RaKAsS₄ [#2] was studied in ML-r2SCAN+rVV10, where its predicted energy gap equals 2.25 eV.
Within ML-r²SCAN, an Al₂CaSi₃O₁₀(010) slab [#9] is found to have a surface energy σ of 1.42 J/m2.
a CdMg₄O₅(310) slab [#87] was studied in an ML model of the study of adsorption in HSE06 (starting from r2SCAN's structures), where its hydrogen adsorption energy calculated with the HSE06 hybrid functional equals 0.57 eV.
amorphous Zn62Ge21Si17 oxide was studied in ML-r²SCAN (remark: a learned potential made the glass), where its ε(0) equals 9.9.
Within an ML model of a learned potential, silicon aluminum oxynitride glass (Al/(Si+Al) = 0.31, N/(N+O) = 0.28) is found to have a specific mass of 2.65 g/cm3.
Within ML-r2SCAN+rVV10 with HSE06 band edges, P63/mmc K3As(0001) on P63/mmc BN(0001) is found to have a VBM of K₃As relative to BN of 4.37 eV.
Within ML-r2SCAN+rVV10, ruthenium aluminide (110)/osmium diboride (110) (ruthenium diboride type) (remark: this method failed a lab check) is found to have a work of separation of 4.29 J/m2.
The (110) surface of Mn2CrTeS2 [Ibam] was studied in ML-r²SCAN, where its E_vac − E_VBM equals 5.20 eV.
AgNiF3 [R3m] was studied in ML-HSE, where its high-frequency dielectric constant equals 2.77.
a SnPbP₂O₇(011) slab [#2] (from the bulk band edges) was studied in ML-HSE, where its E_vac − E_VBM equals 6.96 eV.
Within ML-r2SCAN+rVV10, AlGaCuSe4 [P21] (at 300 K) is found to have a lattice thermal conductivity κ_l in the absence of isotopic disorder of 4.4 W m-1 K-1.
Within ML-r²SCAN, B₀.₆₅Y₀.₃₅O₁.₅ glass (remark: a learned potential made the glass) is found to have an ε(0) of 9.2.
The (10-3) surface of Be6Si3P8 [P1] was studied in ML-r2SCAN+rVV10, where its surface energy σ equals 1.32 J/m2.
Within ML-r²SCAN, crystalline Ti₃ScN₄ deposited on zirconia (remark: a learned potential made the glass; this method failed a lab check) is found to have an eWF of 3.63 eV.
Within ML-r2SCAN on a learned potential's paths, cobalt diffusion via vacancies in Co₂FeMg [#225] (path: the easiest) is found to have a migration energy of 1.35 eV.
Within ML-HSE, hydrogen substituting for selenium in Zn₃SeS₂ [#9] (remark: further charges may be stable) is found to have a trap level E_t − E_v (0/-) of 2.04 eV.
Within ML-HSE, TaInO₃ [#12] is found to have a predicted energy gap of 2.39 eV.
Within ML-r²SCAN, MoFeLu₃Gd₃O₁₅ [#8] is found to have a hole eff. mass of 4.9 m_e.
Ti₀.₆₈K₀.₃₂O₁.₅₂ glass was studied in ML-r2SCAN+rVV10 (remark: a learned potential made the glass), where its gravimetric density equals 3.45 g/cm3.
Within ML-r2SCAN+rVV10 with HSE06 band edges, a film of monoclinic zinc pyrovanadate (021) on monoclinic neodymium diselenide (100) (remark: 4f levels left out) is found to have a VBM of Zn₂V₂O₇ relative to NdSe₂ of -3.08 eV.
Within ML-r²SCAN, a (001) slab of nickel molybdate (NiMoO₄) [#13] (from the bulk band edges) is found to have an E_vac − E_VBM of 7.63 eV.
Within ML-r2SCAN+rVV10, Ga₀.₂₆As₀.₃₆Se₀.₃₈ glass (remark: a learned potential made the glass) is found to have a formation energy relative to the pure elements of -0.30 eV atom⁻¹.
Hf6FeBi2 [P2/c] was studied in ML-r²SCAN, where its plasma frequency equals 2.21 eV.
a film of rhombohedral KNdTe₂(0001) on cubic copper(I) iodide (110) was studied in ML-r2SCAN+rVV10 with HSE06 band edges (remark: 4f levels left out), where its VBM of KNdTe₂ relative to CuI equals 2.24 eV.
Within ML-r2SCAN+rVV10 with HSE06 band edges, Pt(111) on YTaO4(−111) (M′-fergusonite structure) is found to have an electron Schottky barrier of 2.65 eV.
the Zn₀.₁₂₅Cd₀.₈₇₅S₀.₁₂₅Se₀.₈₇₅/GaSb₀.₉₃₇₅As₀.₀₆₂₅ interface, pseudomorphic on InP(110) was studied in ML-HSE06+SOC (remark: this method failed a lab check), where its VBM of Zn₀.₁₂₅Cd₀.₈₇₅S₀.₁₂₅Se₀.₈₇₅ relative to GaAs₀.₀₆₂₅Sb₀.₉₃₇₅ equals -1.64 eV.
Within ML-r²SCAN, the dilute limit of S doping in niobium metal (Nb) is found to have an enthalpy of solution from the pure element of -0.95 eV.
Within ML-r²SCAN, Mn₃Ca deposited on alumina (remark: a learned potential made the glass) is found to have an unrelaxed W_ad of 2.22 J/m2.
a film of tetragonal strontium molybdate (001) on rhombohedral zinc metagermanate (0001) was studied in ML-r2SCAN+rVV10 with HSE06 band edges, where its VBM of SrMoO₄ relative to ZnGeO₃ equals -0.82 eV.
The dilute limit of S doping in manganese metal (Mn) [#194] was studied in ML-r²SCAN, where its enthalpy of solution from the pure element equals -0.26 eV.
Within ML-r²SCAN, Sn₂Ge [#63] is found to have a predicted energy gap of 0.00 eV.
Within ML-r²SCAN, Ge solute in W at 500 K is found to have a free energy of grain boundary segregation of -1.52 eV.